Task: estimate the ML-r2SCAN meta-GGA result for Te3Se2F20 (P31c, no. 159).
Answer: bulk elastic modulus 11.2 GPa

Q: What does ML-r2SCAN meta-GGA give for Fe14NiRh (Cmmm, no. 65)?
A: The bulk elastic modulus is 183 GPa.

Q: What does ML-r2SCAN meta-GGA give for Ba2Sr2MgBe7N8 (P-1, no. 2)?
A: The bulk elastic modulus is 108 GPa.

Q: What does ML-DFT (PBEsol) give for Tb2FeCo2 (Cmce, no. 64)?
A: The bulk elastic modulus is 105 GPa.

Q: What does ML-r2SCAN meta-GGA give for Mg6Rh5Cu (Immm, no. 71)?
A: The bulk elastic modulus is 119 GPa.

Task: estimate the ML-r²SCAN+U result for SrFeNiRhO6 (P21/c, no. 14).
Answer: bulk elastic modulus 134 GPa

Q: What does ML-r2SCAN meta-GGA give for Ti2Ni4Zn3 (C2/m, no. 12)?
A: The bulk elastic modulus is 166 GPa.

Task: estimate the ML-r²SCAN+U result for Tc7TiO16 (Immm, no. 71).
Answer: bulk elastic modulus 255 GPa

Task: estimate the ML-r²SCAN+rVV10 result for BaSrY2S5 (Cmcm, no. 63).
Answer: bulk elastic modulus 61 GPa

Q: What does ML-r2SCAN meta-GGA give for Mg17Ga12 (I-43m, no. 217)?
A: The bulk elastic modulus is 50.9 GPa.

Task: estimate the ML-r2SCAN meta-GGA result for CsLi2Sn2Cl7 (Fmm2).
Answer: bulk elastic modulus 14.2 GPa

Q: What does ML-r²SCAN+rVV10 give for Ga2(SO4)(SeO3)(ORb)2 (P21/m, no. 11)?
A: The bulk elastic modulus is 43.6 GPa.